Estimated by a model fitted to DFT

Compound & Space group & Case & Method & Remark & Result \\
\hline
germanium & - & complex of Zn on the Ge site and an extra, interstitial Li atom & estimated HSE06 & - & stabilization energy of the pair in Zn_Ge(-2) + Li_i(+1) → Zn_Ge–Li_i(-1) 0.71 eV \\
α-quartz SiO2 & - & Sn_Si-V_O complex & ML-HSE06 & - & Fermi-level-dependent binding energy at the valence band's top 1.24 eV \\
Si-I & - & Li_i interstitial beside N at a Si site & surrogate HSE06 & shallow levels aren't counted & +1/0 charge-state transition energy above the VBM 0.01 eV \\
tetragonal SrTiO3 & I4/mcm & Mn on Sr's site next to Sb on Ti's site & ML-estimated HSE06 & - & binding energy of the pair in charge state +1 0.02 eV \\
orthorhombic Si2N2O & - & Be interstitial beside a Ga_O substitution & ML-estimated HSE06 & - & binding energy for E_F pinned at mid-gap 3.44 eV \\
zinc-blende BAs & - & nearest-neighbour configuration of the Si_B substitutional defect and Ca at a site normally held by B & ML-predicted HSE06 & shallow levels aren't counted & +1/0 ionization level above the VBM 0.24 eV \\
ZB GaAs & - & Si on As's site next to Te on As's site & ML-predicted HSE06 & - & binding energy for all-neutral constituents 1.63 eV \\
2H-WS2 & P63/mmc & Na interstitial with substitutional Al on the W site as its nearest neighbour & ML-estimated HSE06 & shallow levels aren't counted & ε(-1/-2) above the valence band maximum 0.5 eV \\
wurtzite GaN & P63mc & complex of substitutional F on the N sublattice and Se at a N site & ML-estimated HSE06 & - & energy gain upon F_N(0) + Se_N(+1) → F_N–Se_N(+1) 0.71 eV \\
rutile GeO2 & - & C_Ge-Hf_Ge complex & ML-predicted HSE06 & - & binding energy of the neutral pair 0.43 eV \\
4H-SiC & - & nearest-neighbour configuration of the Cl-on-C substitution and one Pt atom in place of a host C atom & ML-estimated HSE06 & shallow levels aren't counted & (+1/0) level measured from the valence band maximum 2.33 eV \\
Hf0.5Zr0.5O2 in hafnia's polar orthorhombic form, with Hf and Zr in alternate (001) planes & - & Y on the Hf site beside Ag substituting for Hf & surrogate HSE06 & - & binding energy (positive if they attract) (Ag_Hf(0) + Y_Hf(-1) → Ag_Hf–Y_Hf(-1)) 0.48 eV \\
A-type La2O3 & - & Sc-on-La substitution adjacent to one Re atom in place of a host La atom & estimated HSE06 & shallow levels aren't counted & transition level above valence band (+1/0) 3.8 eV \\
alpha-Al2O3 & R-3c & one Zr atom in place of a host Al atom and Y on the Al sublattice side by side & estimated HSE06 & - & binding energy (positive if they attract) (Y_Al(0) + Zr_Al(0) → Y_Al–Zr_Al(0)) 0.36 eV \\
hafnon, HfSiO4 & - & nearest-neighbour configuration of Se occupying one O site and one Y atom in place of a host Si atom & ML-estimated HSE06 & - & fixed-charge binding energy for Se_O(+2) + Y_Si(+1) → Se_O–Y_Si(+3) 3.52 eV \\
bulk 2H-WSe2 & - & Sn substituting for W paired with interstitial C & ML-HSE06 & - & energy released by the reaction Sn_W(-1) + C_i(+1) → Sn_W–C_i(0) 1.91 eV \\
rhombohedral LaAlO3 & R-3c & W occupying one Al site with a single Si atom replacing Al as its nearest neighbour & ML-HSE06 & - & energy released by the reaction Si_Al(+1) + W_Al(-1) → Si_Al–W_Al(0) 0.2 eV \\
wurtzite ZnO & - & 1NN complex of Cu at a site normally held by Zn with the K_Zn substitutional defect & ML-estimated HSE06 & shallow levels aren't counted & ε(0/-1) − E_V 0.76 eV \\
monoclinic HfO2 & - & interstitial Mn next to interstitial N & ML-predicted HSE06 & - & binding energy of the pair in charge state 0 1.37 eV \\
cassiterite (SnO2) & - & C on O's site next to N on O's site & ML-estimated HSE06 & - & binding energy for C_O(+3) + N_O(0) → C_O–N_O(+3) 3.64 eV \\
bulk hexagonal BN & - & one Mn atom in place of a host B atom with Se on the N sublattice as its nearest neighbour & ML-predicted HSE06 & shallow levels aren't counted & position of the +1/0 level above the VBM 1.88 eV \\
rhombohedral YOF & - & interstitial As atom carrying total charge +1 & estimated r2SCAN & - & energy barrier for diffusion (excluding formation) 1.49 eV \\
crystalline InGaZnO4, with Ga and Zn ordered in rows & - & nearest-neighbour pair of Ti occupying one Ga site and Sr substituting for Zn & estimated HSE06 & - & reaction energy gain for Sr_Zn(0) + Ti_Ga(+1) → Sr_Zn–Ti_Ga(+1) 0.11 eV \\
β-Ga2O3 & - & Ge at a Ga site next to Y in place of one Ga atom & ML-HSE06 & - & binding energy (positive if they attract) (between neutral defects) 0.05 eV \\